## 1L ZrS3 in contact with Al(110)
ML-r²SCAN+rVV10 with HSE06 band edges results
remark: this method failed a lab check
Schottky barrier height for electrons: 0.1 eV

## Sr2NdRuO6 in #12
ML-r²SCAN+rVV10, without spin-orbit coupling, averaged at 300 K, over all directions results
direction-averaged hole mass: 4 m_e

## CaH4I2O10·4H2O(010) slab in #15, from the bulk band edges
ML-r²SCAN+rVV10 results
VBM depth below vacuum: 7.5 eV

## In0.8125Al0.125Ga0.0625As/In0.0625Al0.9375As heterostructure grown on InP(001)
ML-HSE06+SOC results
remark: this method failed a lab check
ΔEc (In0.0625Al0.9375As relative to In0.8125Al0.125Ga0.0625As): 0.7 eV

## SrSn0.25Ti0.75O3/La0.5Bi0.5ScO3 on SrTiO3(001)
an ML model of a dielectric-dependent hybrid+SOC results
remark: this method failed a lab check
ΔEc (La0.5Bi0.5ScO3 relative to SrSn0.25Ti0.75O3): 0.9 eV

## Ti5Al(100) slab in #65
ML-DFT (r2SCAN) results
work function Φ: 4.2 eV

## Ca14NbAg21Rh9 in P-31m
ML-DFT (r2SCAN) results
modulus of elasticity in shear: 26 GPa

## ordered CdAs0.5P0.5(011) slab in #19, from the bulk band edges
ML-r²SCAN+rVV10 results
VBM depth below vacuum: 4.5 eV

## C10H18O4S2 in #14, for T = 300 K
ML-DFT (r2SCAN) results
lattice thermal conductivity without isotope scattering: 1.5 W/mK

## amorphous As20Ge4Te76
ML-r²SCAN+D3 results
remark: a learned potential made the glass
energy of formation (E_form): 0.1 eV/atom

## ErTaO4 gate dielectric on 4H-SiC
ML-r²SCAN with hybrid band edges results
remark: a learned potential made the glass; this method failed a lab check; 4f levels left out
conduction band offset (CBO, ErTaO4 minus 4H-SiC): 0.3 eV

## amorphous Co88Pd10P2
ML-DFT (r2SCAN) results
remark: a learned potential made the glass
formation energy relative to the pure elements: 0.1 eV/atom

## RuIn3 in #136, ruthenium vacancy (V_Ru), optimal growth conditions for forming the defect
ML-r²SCAN with HSE06 band edges results
remark: further charges may be stable
midgap formation energy: 1.3 eV

## La3AlO6 in #36, indium replacing aluminum (In_Al)
ML-r²SCAN with HSE06 band edges results
remark: further charges may be stable
acceptor ionization energy (0/-): 4.6 eV

## barium monofluorophosphate (BaPO3F) in #62, fluorine vacancy (V_F)
ML-DD-RSH-CAM results
remark: further charges may be stable
trap level Et − Ev (+/0): 6.6 eV

## a-(TeO2)0.55(SiO2)0.3(GeO2)0.15
ML-r²SCAN+rVV10 results
remark: a learned potential made the glass
modulus of elasticity: 52 GPa